Neither calculated nor measured, every value below is a machine-learned model's estimate of what the named method would find. Some random noise has been added.

When the bismuth–tantalum complex (Bi_P–Ta_In) in ZB indium phosphide is treated with surrogate hybrid DFT (HSE06), the binding energy (positive if they attract) (between neutral defects) is 0.5 eV.
The entry for interstitial Au next to interstitial Au in rutile TiO2 (P42/mnm) records the surrogate hybrid DFT (HSE06) association energy (neutral pair from neutral constituents, energy cost of separating the pair) as about 0.3 eV.
If you need the pair binding energy (neutral defects, > 0 is attractive) for a pair made of a H dopant on an O site and a Mo interstitial in α-tin(II) oxide, surrogate hybrid DFT (HSE06) gives 1.2 eV.
The short answer is that the surrogate hybrid DFT (HSE06) E_b (neutral pair from neutral constituents, positive = bound) for a complex of Hf replacing Ge and N in an interstitial position in rutile germania (P4_2/mnm, #136) is 0.5 eV.
This section concerns the Ti-Mo pair (Ti_{Zn}–Mo_{i}) in wurtzite ZnO (P6_3mc, hexagonal), whose binding energy (positive if they attract) (between neutral defects) in surrogate hybrid DFT (HSE06) is about 0.42 eV.
Modelling the carbon adatom taken up by the S monovacancy in monolayer WS$_{2}$ (remark: all defects neutral) with surrogate hybrid DFT (HSE06), one finds that the defect-defect binding energy is 2.57 eV.
For a Si–vacancy defect pair (Si<sub>P</sub>–V<sub>P</sub>) in zinc-blende gallium(III) phosphide (F-43m, cubic), the binding energy (positive if they attract) (between neutral defects) at the surrogate hybrid DFT (HSE06) level of theory is 2.20 eV.
Surrogate hybrid DFT (HSE06) predicts the binding energy (positive if they attract) (between neutral defects) for a complex of iron at an interstitial site and a vacant hafnium site in ordered Hf0.5Zr0.5O2 (Pc, No. 7, modeled as an ordered alloy) to be 8.89 eV.
Next is selenium substituting for oxygen neighboring titanium substituting for gallium in monoclinic Ga2O3, where surrogate hybrid DFT (HSE06) puts the binding energy (positive if they attract) (between neutral defects) at about -0.69 eV.
Q: What is the surrogate hybrid DFT (HSE06) binding energy E_b for neutral pair from neutral constituents (> 0 is attractive) for a Hf–C defect pair (Hf_Si–C_i) in ZrSiO4 (zirconium(IV) silicate) (I41/amd)? A: 1.20 eV.
With exchange and correlation described by surrogate hybrid DFT (HSE06), the binding energy (positive if they attract) (between neutral defects) for As on W's site next to La on W's site in 2H-WSe2 (P63/mmc) is 0.47 eV.
For chlorine at the oxygen position neighboring germanium at the aluminum position in alpha-aluminum(III) oxide, the surrogate hybrid DFT (HSE06) E_bind for neutral pair from neutral constituents (positive means attraction) is about 0.17 eV.
This section concerns a vacancy of Ce next to a vacancy of Ce in ceria (CeO2) (Fm-3m), whose complex binding energy for neutral pair from neutral constituents (positive if bound) in surrogate hybrid DFT (HSE06) is about -0.9 eV.
In this work, the binding energy (positive if they attract) (between neutral defects) for a pair made of the Zr interstitial and a Cr-for-Ga substitution (Zr$_{\mathrm{i}}$–Cr$_{\mathrm{Ga}}$) in zinc-blende gallium phosphide (F-43m) at the surrogate hybrid DFT (HSE06) level is 1.8 eV.
Entry for a defect pair of a substitutional niobium impurity at the gallium site and a gallium vacancy (Nb<sub>Ga</sub>–V<sub>Ga</sub>) in alpha-gallium nitride: surrogate hybrid DFT (HSE06) binding energy (positive if they attract) (between neutral defects) = 3.85 eV.
For a pair made of a Mg-for-Sc substitution and a vanadium-for-Sc substitution in cubic Sc2O3, we find the surrogate hybrid DFT (HSE06) binding energy (positive if they attract) (between neutral defects) to be 4.9 eV.
In the surrogate hybrid DFT (HSE06) description of the (Pd_W–Au_i) defect complex in 2H-WS2, the pair binding energy (energy released on pairing) for neutral defects is about 0.98 eV.
System: an added copper atom on top of the layer immediately neighbouring an extra ruthenium atom on the monolayer in monolayer MoS$_{2}$ (remark: all defects neutral); functional: surrogate hybrid DFT (HSE06); defect-pair binding energy: 1.3 eV.
